Surrogate-model predictions for real and hypothetical materials

ML-r2SCAN+U run on rhombohedral Zn₃₁Li₂O₃₂ (R3̄m, no. 166) finished: bulk modulus B_0 = 161 GPa
ML-r2SCAN+rVV10 run on amorphous GeO₂-doped SiO₂ (19 mol% GeO₂) (remark: a learned potential made the glass) finished: formation energy per atom (E_form) = -2.72 eV per atom
ML-r2SCAN meta-GGA run on amorphous SiO₂-Al₂O₃ (molar ratio 81.7:18.3) (remark: a learned potential made the glass) finished: predicted energy gap including band tails = 4.81 eV
ML-HSE06 hybrid DFT run on orthorhombic CaB₂N₆ (Cmmm, no. 65) finished: predicted E_gap = 1.58 eV
ML-HSE06 with spin–orbit coupling run on In₀.₀₆₂₅Al₀.₁₈₇₅Ga₀.₇₅P/Ge heterostructure on a (001) Si₀.₅Ge₀.₅ substrate (remark: this method failed a lab check) finished: valence-band offset (In₀.₀₆₂₅Al₀.₁₈₇₅Ga₀.₇₅P minus Ge) = -1.15 eV
ML-r2SCAN with HSE06 band edges run on cubic HfNiSn (hafnium nickel tin) (F4̄3m, no. 216), cobalt at the tin position (Co_Sn), in the growth that favours it most (remark: further charges may be stable) finished: defect formation enthalpy with the Fermi energy at midgap = 2.74 eV
ML-r2SCAN meta-GGA run on hexagonal Fe₄C₂BiAs (P6̄m2, no. 187) finished: plasma energy = 2.89 eV
ML-r2SCAN+rVV10 run on CoSi₂(110)/single-layer α-In₂Se₃ (octahedral In down) contact finished: unrelaxed work of adhesion = 2.01 J m-2
ML-r2SCAN+rVV10 run on amorphous Ge9S81Se10 (remark: a learned potential made the glass) finished: formation energy per atom (E_form) = 0.00 eV per atom
ML-r2SCAN with HSE06 band edges run on MnSb deposited on CdTe(001) (remark: this method failed a lab check) finished: electron Schottky barrier = 0.42 eV
ML-r2SCAN+rVV10 run on Pb5SnS6 (C2/m) finished: bulk modulus B_0 = 60 GPa
ML-r2SCAN meta-GGA run on orthorhombic RhNiCoV (Pmmm, no. 47), neutral rhodium vacancy (Vac_Rh), Rh-rich finished: E_form = 2.64 eV
ML-HSE06 hybrid DFT run on tetragonal Fe₉Li₉S₁₆ (P4̄2m, no. 111) finished: predicted E_gap = 1.32 eV
ML-r2SCAN+rVV10 run on Imma BaPbO₃(001)/I4̄2d CuInS₂(110) stack, fit 2 (remark: this method failed a lab check) finished: interface separation energy = 1.41 J m-2
ML-HSE06 hybrid DFT run on orthorhombic UNd₂Se₅ (Pnma, no. 62), (121) surface, from the bulk band edges (remark: 4f levels left out) finished: ionization potential (IP) = 5.36 eV
ML-r2SCAN+rVV10 run on Zn(0001)/BaF₂(110) (fluorite structure) interface (remark: this method failed a lab check) finished: work of interfacial separation per unit area = 0.40 J m-2
ML-r2SCAN+rVV10 with HSE06 band edges run on Cu₃Au(111)/In₂O₃(110) (bixbyite structure) interface finished: electron Schottky barrier = 0.09 eV
ML-r2SCAN+rVV10 with HSE06 band edges run on Ru(0001) on LiYF4(112) (scheelite structure) finished: electron Schottky barrier = 4.23 eV
ML-HSE06 hybrid DFT run on monoclinic MnZn₅O₆ (C2/m, no. 12) finished: predicted E_gap = 1.52 eV
ML-r2SCAN meta-GGA run on tetragonal V₃Ti₆Ta₃ScO₂₇ (I4̄2m, no. 121), pair of Sc_Ta and Ta_Sc antisite defects, charge: 0 finished: defect formation energy E_form of a closely spaced antisite pair = 0.15 eV
ML-r2SCAN+rVV10 run on Pa-3 PdSb2(100) on R-3m KTbS2(10-14) (remark: this method failed a lab check) finished: interface separation energy = 0.45 J m-2
an ML model of the study of adsorption in HSE06 (starting from r2SCAN's structures) run on trigonal Ta₅Zn₂As₅Rh₁₂ (P3̄m1, no. 164), (101̄2) surface finished: adsorption energy E_ads of CO calculated with the HSE06 hybrid functional = -1.85 eV
ML-r2SCAN meta-GGA run on tetragonal BeAs₂N₄ (I4̄2d, no. 122) finished: bulk modulus B_0 = 188 GPa
ML-r2SCAN meta-GGA run on orthorhombic Ir₁₀Tl₂Mg₃La₁₅ (Ibam, no. 72) finished: plasma energy = 1.86 eV